tetragonal Zr9Cu2Ni (space group P4/mmm) | ML-r²SCAN | −Re(ε)/Im(ε) at a wavelength of 633 nm: 0.42
monoclinic BiNbO4 (space group C2) | ML-r²SCAN | gravimetric heat capacity at constant volume (298 K): 0.321 J/(g K)
MnZnCrMo3C2 (space group R-3m) | ML-r²SCAN | imaginary part of the interband dielectric function at 2 eV: 26.0
Be5Cd7Ni14Te14H2Se11 (space group P-1) | ML-r²SCAN+rVV10 | phonon free energy at 1000 K: -402 meV atom⁻¹
tetragonal Sr2Sc3P4Pd15 (space group P4/mmm) | ML-r²SCAN | solar energy absorption of an opaque layer: 44.1 %
monoclinic Sr9Ca12Zn10Ru18 (space group P2/c) | ML-r²SCAN | average interband dielectric loss factor ε″ over the 800–2500 nm band: 30.7
monoclinic CaCuAu (space group C2/m) | ML-r²SCAN | imaginary part of the interband dielectric function at 1.5 eV: 13.2
MnZnCu8Pb6O12 (space group P2/c) | ML-r²SCAN+U | electron effective mass along the c axis: 0.65 mₑ